Surrogate-model predictions (not first-principles results):

[ML-r²SCAN] glassy Ga0.84Al0.16O0.85N0.44 (remark: a learned potential made the glass): energy of formation per atom = -1.8 eV atom⁻¹
[ML-r2SCAN+D3] glassy S71Si13Ga10Ge6 (remark: a learned potential made the glass): energy of formation per atom = -0.4 eV atom⁻¹
[ML-r2SCAN+D3] glassy Se66Ge20Si11S3 (remark: a learned potential made the glass): energy of formation per atom = -0.2 eV atom⁻¹
[ML-r²SCAN] amorphous Se66Al17Sc13La4 oxide (remark: a learned potential made the glass): energy of formation per atom = -2.1 eV atom⁻¹
[ML-r²SCAN] amorphous Y72Si18Pr10 oxide (remark: a learned potential made the glass): energy of formation per atom = -3.5 eV atom⁻¹
[ML-r2SCAN+D3] amorphous As49Ga17Te34 (remark: a learned potential made the glass): energy of formation per atom = 0.0 eV atom⁻¹
[ML-r2SCAN+D3] glassy Se83Si11Sb6 (remark: a learned potential made the glass): energy of formation per atom = -0.1 eV atom⁻¹
[ML-r²SCAN] glassy SrO-SiO2-Y2O3 (molar ratio 63.6:33.8:2.6) (remark: a learned potential made the glass): energy of formation per atom = -3.2 eV atom⁻¹
[ML-r2SCAN+D3] glassy S73Sb20As7 (remark: a learned potential made the glass): energy of formation per atom = -0.1 eV atom⁻¹
[ML-r2SCAN+D3] glassy Se74As18Ge8 (remark: a learned potential made the glass): energy of formation per atom = 0.0 eV atom⁻¹
[ML-r²SCAN] amorphous La50Se45Ti5 oxynitride with 35% N (remark: a learned potential made the glass): energy of formation per atom = -2.1 eV atom⁻¹
[ML-r²SCAN] glassy Al2O3-SiO2-TiO2 (molar ratio 60:30.4:9.6) (remark: a learned potential made the glass): energy of formation per atom = -3.1 eV atom⁻¹
[ML-r²SCAN] glassy Si0.89Ti0.07Y0.04O1.18N0.53 (remark: a learned potential made the glass): energy of formation per atom = -2.3 eV atom⁻¹
[ML-r2SCAN+D3] glassy S76Ga16Ge8 (remark: a learned potential made the glass): energy of formation per atom = -0.3 eV atom⁻¹
[ML-r²SCAN] glassy Y2O3-SiO2-Al2O3-TiO2 (molar ratio 47.3:38.8:7.8:6.2) (remark: a learned potential made the glass): energy of formation per atom = -3.5 eV atom⁻¹
[ML-r²SCAN] glassy Si0.8Ta0.2O1.74N0.24 (remark: a learned potential made the glass): energy of formation per atom = -2.6 eV atom⁻¹
[ML-r2SCAN+D3] glassy Se39Ge27As21Si13 (remark: a learned potential made the glass): energy of formation per atom = -0.1 eV atom⁻¹
[ML-r²SCAN] amorphous As86Ta14 oxynitride with 32% N (remark: a learned potential made the glass): energy of formation per atom = -1.5 eV atom⁻¹
[ML-r2SCAN+D3] amorphous Te9Si8Sb83 (remark: a learned potential made the glass): energy of formation per atom = 0.0 eV atom⁻¹
[ML-r2SCAN+D3] glassy S69Ge31 (remark: a learned potential made the glass): energy of formation per atom = -0.2 eV atom⁻¹
[ML-r²SCAN] glassy Al2O3-Ta2O5-TeO2 (molar ratio 51.8:26.8:21.4) (remark: a learned potential made the glass): energy of formation per atom = -2.9 eV atom⁻¹
[ML-r2SCAN+D3] glassy S48Ge28Si24 (remark: a learned potential made the glass): energy of formation per atom = -0.3 eV atom⁻¹
[ML-r²SCAN] glassy Al0.55Si0.39La0.06O1.15N0.36 (remark: a learned potential made the glass): energy of formation per atom = -2.6 eV atom⁻¹
[ML-r²SCAN] amorphous La42Al35Sc23 oxide (remark: a learned potential made the glass): energy of formation per atom = -3.5 eV atom⁻¹